Rough figures, taken from calculations and perturbed at random.

For the energy of segregation from the silicon interior to the interface of substitutional Se on Ge or Si sites at the Ge/Si(111) interface (areal density 1.95 × 10¹⁴ cm⁻²), approximate HSE06 yields about 0.1 eV.
Approximate PBE0 | a zinc dopant on an aluminum site adjacent to a vacancy on the aluminum sublattice in α-aluminum oxide (R3̄c, No. 167) (remark: Zn_Al–v_Al can rearrange into a lower defect) | transition level ε(−2/−1) measured from the VBM | about 1.9 eV
We consider N in place of Ge or Si at the interface of Si0.5Ge0.5 on Si(111) (1.95×10¹⁴ per cm²) (remark: another sort of site lies lower; the alloy is an ordered stand-in), for which the approximate HSE06 dopant energy difference (Si₀.₅Ge₀.₅ interior minus Si interior) is 0.13 eV.
In this work, the binding energy E_b (energy cost of separating the pair) for C_S× + Nb_Mo′ -> (C_S–Nb_Mo)′ for C on S's site next to Nb on Mo's site in 2H-MoS2 (P63/mmc) at the approximate HSE06 level is -0.27 eV.
The partition energy ΔE_part (in Ge relative to in Si) for substitutional In on Ge or Si sites at the Ge/Si(001) interface (areal density 1.69 × 10¹⁴ cm⁻²), according to approximate HSE06, is -0.71 eV.
